Machine-learning estimates, not calculations

We ran estimated r²SCAN+rVV10 on Pmmn Cu3Al(001) on C2/m NbTe2(20-1) and found that its work per unit area to separate the interface into two free surfaces is 1.02 J m-2.
When V2C(110) grown on Ru(0001) is calculated with estimated r²SCAN+rVV10, the work per unit area to separate the interface into two free surfaces is 5.4 J m-2.
When P21/m ZrTe3(001) on Fm-3m Rh(100) is calculated with estimated r²SCAN+rVV10, the work per unit area to separate the interface into two free surfaces is 2.07 J m-2.
We ran estimated r²SCAN+rVV10 on PrH2(111) grown on LaH2(111) and found that its work per unit area to separate the interface into two free surfaces is 1.67 J m-2.